Estimated by a model fitted to DFT

| crystal | system | theory | remark | result |
|---|---|---|---|---|
| polar orthorhombic HfO2 | Zr substituting for Hf beside I on the O site | ML-estimated HSE06 | shallow levels aren't counted | transition level above valence band (+5/+3) 0.44 eV |
| α-Al2O3 | La on Al's site next to interstitial F | ML-predicted HSE06 | shallow levels aren't counted | transition level above valence band (+1/0) 1.14 eV |